These calculated values have been blurred a little, so none is exact

{"formula": "polar orthorhombic HfO2", "case": "nearest-neighbour pair of the Ti-on-Hf substitution and a single Sr atom replacing Hf", "xc": "approximate HSE06", "remark": "the host may rearrange around Sr_Hf–Ti_Hf(0)", "ε(0/-2) above the valence band maximum [eV]": 1.07}
{"formula": "4H-SiC", "case": "defect pair of vanadium replacing silicon and a carbon vacancy", "xc": "approximate HSE06", "(+2/+1) defect level above the top of the valence band [eV]": 0.48}